ML estimates for possibly hypothetical materials (not calculations).

A (103) slab of orthorhombic chromium tungsten germanide (Cr7WGe16) (space group #22) was studied in ML-RPBE, where its adsorption energy of N by RPBE equals -0.21 eV.

A (011) slab of orthorhombic HfZnAl intermetallic (space group #74) was studied in ML-RPBE, where its adsorption energy of O by RPBE equals -2.25 eV.

The (10-14) surface of ZrNb2N2 (space group P63/mmc) was studied in ML-RPBE, where its adsorption energy of H by RPBE equals -1.08 eV.

monoclinic Ag2 S2 Sn1 Te2 Zn1 (001) (space group #4) was studied in an ML model of the study of adsorption in HSE06+D4 (starting from r2SCAN+rVV10's structures), where its adsorption energy of S by HSE06+D4 equals 0.62 eV.